Machine-learning estimates, not calculations

hcp osmium(10-10)/hexagonal niobium nitride (10-10) interface; ML-predicted r2SCAN+rVV10; work of separation W_sep: 3.38 J/m^2
I-4 Zr3Te(110) on Pmmn Cu3Al(021); ML-predicted r2SCAN+rVV10; work of separation W_sep: 3.28 J/m^2
hexagonal LiPd(10-10)/AlB2-type ytterbium disilicide (11-20) interface; ML-predicted r2SCAN+rVV10; work of separation W_sep: 2.77 J/m^2
orthorhombic CaAg(111)/hexagonal zinc(0001) interface; ML-predicted r2SCAN+rVV10; work of separation W_sep: 1.5 J/m^2
η′-Cu6Sn5(100)/cubic rubidium bromide (100) interface; ML-predicted r2SCAN+rVV10 (remark: this method failed a lab check: work of separation); work of separation W_sep: 0.35 J/m^2
iridium(001)/tantalum disilicide (0001) interface; ML-predicted r2SCAN+rVV10 (remark: this method has passed no lab check, and failed one on pairs that react); work of separation W_sep: 5.74 J/m^2
tetragonal bismuth oxyfluoride (001)/orthorhombic distrontium silicide (001) interface; ML-predicted r2SCAN+rVV10; work of separation W_sep: 0.81 J/m^2
P63/mmc ScTe(10-10) on P-62m CaAgP(10-10); ML-predicted r2SCAN+rVV10 (remark: this method failed a lab check: work of separation); work of separation W_sep: 1.29 J/m^2